{"formula": "La8PdCu2", "sg": "C2/m", "xc": "ML-r²SCAN", "mean field temperature [K]": 46}